Output of a DFT surrogate for materials that may not exist

ML-PBEsol run on Fe45PdPt2 [No. 221] finished: electron-phonon resistivity at 300 K = 13 μΩ-cm
ML-r2SCAN run on Cr4N5 [No. 2] finished: electron-phonon resistivity at 300 K = 103 μΩ-cm
ML-r2SCAN run on Mg4Mn3Cd3Co [No. 24] finished: electron-phonon resistivity at 300 K = 39 μΩ-cm
ML-r2SCAN run on YV3Ru4 [No. 139] finished: electron-phonon resistivity at 300 K = 68 μΩ-cm
ML-PBEsol+SOC run on Y8ThCo2Te2Au8 [No. 139] finished: electron-phonon resistivity at 300 K = 52 μΩ-cm
ML-PBEsol run on NaLa2Te4 [No. 10] finished: electron-phonon resistivity at 300 K = 72 μΩ-cm
ML-r2SCAN run on Sc5O5P [No. 12] finished: electron-phonon resistivity at 300 K = 35 μΩ-cm
ML-r2SCAN run on PaNp2S6 [No. 71] finished: electron-phonon resistivity at 300 K = 120 μΩ-cm